ML-r2SCAN+rVV10 gives AgCl₁₀Er₆ (No. 2) a formation enthalpy of -2.12 eV per atom.
ML-DFT (r2SCAN) predicts that Y2Zr4Co3Pt9Rh6 (P3m1) has a formation enthalpy of -0.80 eV per atom.